# Values estimated by a neural network for known or invented materials (not simulated directly)

ML-r²SCAN gives a neutral Mo monovacancy in orthorhombic MoSn2 (space group Pnma, No. 62) (Mo-rich) a formation energy of 1.49 eV.

ML-r²SCAN gives a neutral C monovacancy in orthorhombic ThMoC4 (space group Cmmm, No. 65) (C-rich) a formation energy of 0.90 eV.

ML-r²SCAN gives a neutral B vacancy in YMoBO6 (space group P21) (B-rich) a formation energy of 9.34 eV.

ML-r²SCAN predicts that a neutral N monovacancy in monoclinic LaGaAlN3 (space group Cc, No. 9) (N-rich) has a formation energy of 3.58 eV.

ML-r²SCAN+rVV10 predicts that a neutral Te monovacancy in tetragonal ZnBe3Te4 (space group I-42m, No. 121) (Te-rich) has a formation energy of 3.85 eV.

ML-r²SCAN+U gives a neutral Y vacancy in Y3ONS2 (space group C2/m) (Y-rich) a formation energy of 9.66 eV.

ML-r²SCAN predicts that a neutral Ti monovacancy in triclinic MgAl2TiO6 (space group P1, No. 1) (Ti-rich) has a formation energy of 15.35 eV.

ML-r²SCAN+rVV10 gives a neutral O monovacancy in triclinic Ca2LaAl3Sn2O12 (space group P-1, No. 2) (O-rich) a formation energy of 5.09 eV.

ML-HSE predicts that a neutral S monovacancy in tetragonal ordered Cd0.5Hg0.5S (space group P-4m2, No. 115) (S-rich) has a formation energy of 1.83 eV.

ML-r²SCAN gives a neutral Nb monovacancy in cubic MnCr3Nb (space group Pm-3m, No. 221) (Nb-rich) a formation energy of 3.02 eV.

ML-r²SCAN gives a neutral Te monovacancy in tetragonal Ni6InTe2 (space group I4mm, No. 107) (Te-rich) a formation energy of 2.68 eV.

ML-r²SCAN gives a neutral Li vacancy in LiNi2GaS4 (space group P2) (Li-rich) a formation energy of 2.81 eV.

ML-r²SCAN predicts that a neutral O monovacancy in monoclinic NaSbV2O8 (space group P2/c, No. 13) (O-rich) has a formation energy of 2.27 eV.

ML-r²SCAN gives a neutral Ba monovacancy in tetragonal Ba2Ru2Sb2OF2 (space group I4/mmm, No. 139) (Ba-rich) a formation energy of 5.44 eV.

ML-r²SCAN predicts that a neutral P monovacancy in monoclinic NaAl4C2P3 (space group C2/c, No. 15) (P-rich) has a formation energy of 3.16 eV.

ML-r²SCAN gives a neutral O monovacancy in rhombohedral Ba3W2O9 (space group R-3m, No. 166) (O-rich) a formation energy of 5.22 eV.

ML-r²SCAN predicts that a neutral Ti monovacancy in rhombohedral Sc6Ti20WC26 (space group R-3m, No. 166) (Ti-rich) has a formation energy of 6.45 eV.

ML-r²SCAN+U gives a neutral O monovacancy in orthorhombic NiAl2O4 (space group Imma, No. 74) (O-rich) a formation energy of 6.42 eV.

ML-r²SCAN gives a neutral Be monovacancy in tetragonal KBeAsO4 (space group I-4, No. 82) (Be-rich) a formation energy of 9.82 eV.

ML-r²SCAN predicts that a neutral O monovacancy in cubic SrLaMgAsO6 (space group F-43m, No. 216) (O-rich) has a formation energy of 4.55 eV.

ML-r²SCAN gives a neutral Cu monovacancy in orthorhombic Ca2CuO3 (space group Immm, No. 71) (Cu-rich) a formation energy of 1.77 eV.

ML-r²SCAN+U predicts that a neutral O monovacancy in tetragonal Mn6CrO7 (space group P-4m2, No. 115) (O-rich) has a formation energy of 4.62 eV.

ML-r²SCAN predicts that a neutral Fe monovacancy in tetragonal Ca3MgFe8Si8 (space group I4/mmm, No. 139) (Fe-rich) has a formation energy of 1.17 eV.

ML-r²SCAN gives a neutral O vacancy in Li5NbO4 (space group P21/m) (O-rich) a formation energy of 6.31 eV.

ML-r²SCAN predicts that a neutral Cd vacancy in Zn2CdPb (space group Fm-3m) (Cd-rich) has a formation energy of -0.20 eV.

ML-r²SCAN predicts that a neutral Ag monovacancy in trigonal LaAgMgP2 (space group P3m1, No. 156) (Ag-rich) has a formation energy of 0.86 eV.

ML-r²SCAN predicts that a neutral Si monovacancy in orthorhombic ScGaSiO5 (space group Pnma, No. 62) (Si-rich) has a formation energy of 13.53 eV.

ML-r²SCAN predicts that a neutral Mn monovacancy in orthorhombic MnScTiO5 (space group Cmc21, No. 36) (Mn-rich) has a formation energy of 5.44 eV.

ML-r²SCAN gives a neutral Sc monovacancy in hexagonal NdScAl (space group P-62m, No. 189) (Sc-rich) a formation energy of 1.86 eV.

ML-r²SCAN predicts that a neutral Ca monovacancy in hexagonal CaAl2S4 (space group P63, No. 173) (Ca-rich) has a formation energy of 7.38 eV.

ML-r²SCAN gives a neutral Te vacancy in PdTe4 (space group P2/m) (Te-rich) a formation energy of 0.61 eV.

ML-r²SCAN+rVV10 gives a neutral Y monovacancy in orthorhombic Y2NiSi3 (space group C2221, No. 20) (Y-rich) a formation energy of 4.58 eV.